Formula & Space group & Method & Remark & Result \\
\hline
GdAlO$_3$(100) [Pnma] on YCuS$_2$(001) [Pnma] & - & ML-r2SCAN+rVV10 & - & shortest interatomic distance across the interface 2.1 Å \\
K$_2$RbPr$_3$Te$_4$S$_2$ & P2$_1$/c & ML-r2SCAN+rVV10 shifted to the HSE06 gap & 4f levels left out & estimated absorption onset energy minus bandgap 0.70 eV \\